Estimated by a model fitted to DFT

{"compound": "PdSb2 (110) [Pa-3]/SnO2 (100) [P42/mnm] interface", "method": "surrogate r²SCAN+rVV10", "remark": "this method failed a lab check: work of separation", "W_sep [J m⁻²]": 1}
{"compound": "F-43m BeSe(100) on Fm-3m MnS(100)", "method": "surrogate r²SCAN+rVV10", "W_sep [J m⁻²]": 1}
{"compound": "ZrRu (100) [Pm-3m]/HoTe (100) [Fm-3m] interface", "method": "surrogate r²SCAN+rVV10", "W_sep [J m⁻²]": 2.6}
{"compound": "TaSb2 (001) [C2/m]/NaCl (100) [Fm-3m] interface", "method": "surrogate r²SCAN+rVV10", "remark": "this method failed a lab check: work of separation", "W_sep [J m⁻²]": 0.2}
{"compound": "Pm-3m VRh3(110) on P-3m1 CaI2(0001)", "method": "surrogate r²SCAN+rVV10", "remark": "this method failed a lab check: work of separation", "W_sep [J m⁻²]": 0.8}
{"compound": "P4/mmm MnPd(001) on Fd-3m ZnCr2O4(100)", "method": "surrogate r²SCAN+rVV10", "remark": "this method failed a lab check: work of separation", "W_sep [J m⁻²]": 2.8}
{"compound": "FeNi3 (110) [Pm-3m]/SrAs (10-10) [P-62m] interface", "method": "surrogate r²SCAN+rVV10", "remark": "this method failed a lab check: work of separation", "W_sep [J m⁻²]": 2.4}
{"compound": "Ir2Si (100) [Pnma]/CoB (210) [Pnma] interface", "method": "surrogate r²SCAN+rVV10", "W_sep [J m⁻²]": 4.4}